Rough figures, taken from calculations and perturbed at random

approximate HSE06 run on Hf0.5Zr0.5O2 in hafnia's polar orthorhombic form, with Hf and Zr in alternate (001) planes, La-on-Zr substitution in the first coordination shell of Ti on the Hf sublattice finished: ε(-2/-3) measured down from the conduction band edge = 0.63 eV
approximate HSE06 run on β-Si3N4, C at a site normally held by Si and Hf occupying one Si site on neighbouring sites finished: thermodynamic charge transition level (-1/-2) from the valence band = 4.12 eV
approximate HSE06 run on MoS2 (P63/mmc), interstitial Ru diffusion, bulk 2H, charge 0 (remark: At the highest saddle the closed shell isn't the lowest electronic state; If the spin changes on the way, to 2 unpaired electrons, the barrier in r2SCAN could be as low as 0.87 eV; If the spin changes on the way, to 2 unpaired electrons, the barrier in HSE06 could be as low as 0.78 eV) finished: activation energy for migration (within the (0 0 1) plane) = 1.44 eV
approximate HSE06 run on CaF2, interstitially diffusing Mo with charge +2, fluorite-type (remark: r2SCAN's barrier changed by -0.50 eV from the smaller supercell to the larger, so it may not be converged in the cell's size; The program warned of excitonic_instability at the lowest form or on the highest hop, so an electronic state may not be the lowest; At the highest saddle the closed shell isn't the lowest electronic state; If the spin changes on the way, to 2 unpaired electrons, the barrier in r2SCAN in the smaller cell could be as low as 3.77 eV; If the spin changes on the way, to 4 unpaired electrons, the barrier in r2SCAN could be as low as 2.74 eV; If the spin changes on the way, to 4 unpaired electrons, the barrier in HSE06 could be as low as 2.74 eV) finished: long-range migration barrier (in all three dimensions) = 4.1 eV
approximate HSE06 run on cuprite Cu2O, substitutional Zn on the Cu sublattice next to a H_i interstitial finished: complex binding energy, Zn_Cu(0) + H_i(0) → Zn_Cu–H_i(0) = 1.01 eV
approximate HSE06 run on Y3Al5O12 (Ia-3d), diffusing Sn interstitials carrying total charge +2, garnet finished: migration barrier (in all three dimensions) = 0.86 eV
approximate HSE06 run on rutile GeO2 (P42/mnm), nitrogen at an oxygen site beside an arsenic atom occupying a germanium site finished: binding energy of the +1 complex = 0.14 eV
approximate HSE06 run on zinc-blende AlAs, O interstitial, q = 0 (remark: The program warned of excitonic_instability at the lowest form or on the highest hop, so an electronic state may not be the lowest) finished: activation energy for migration (in all three dimensions) = 1.21 eV
approximate HSE06 run on InGaZnO4 (P2/m), nearest-neighbour pair of substitutional Al on the Zn site and an extra O atom between lattice sites, an ordered alloy finished: +1/-1 level relative to the VBM = 1.49 eV
approximate HSE06 run on 2H-WSe2 (P63/mmc), P substituting for Se paired with a Se vacancy (remark: at or just beyond a band edge in HSE06) finished: ε(+1/0) above the valence band maximum = -0.71 eV
approximate HSE06 run on polar orthorhombic HfO2, La_Hf-Ta_Hf complex finished: energy released by the reaction La_Hf(0) + Ta_Hf(+1) → La_Hf–Ta_Hf(+1) = 0.5 eV
approximate HSE06 run on wurtzite AlN (P63mc), O on the N sublattice adjacent to O occupying one N site finished: binding energy (positive if they attract) (O_N(-1) + O_N(-1) → O_N–O_N(-2)) = 0.76 eV
approximate r2SCAN run on ZnTe, Ca_i [+2], zinc-blende finished: activation energy for migration (in all three dimensions) = 1.09 eV
approximate HSE06 run on rhombohedral LaAlO3, Sr on La's site next to a vacancy of La (remark: Sr_La–v_La(0) has rearranged away from the named sites; the host may rearrange around Sr_La–v_La(0)) finished: binding energy of the 0 complex = 0.92 eV
approximate HSE06 run on C (Fd-3m), complex of a S_C substitution and tin replacing a carbon atom (remark: S_C–Sn_C(0) has rearranged away from the named sites; the host may rearrange around S_C–Sn_C(0); S_C–Sn_C(0) may not be converged) finished: +1/0 level relative to the VBM = 2.99 eV
approximate r2SCAN run on Si (Fd-3m), interstitial Ta with charge +1, diamond-cubic, unpaired electrons: 2 finished: energy barrier for diffusion (excluding formation) (in all three dimensions) = 1.94 eV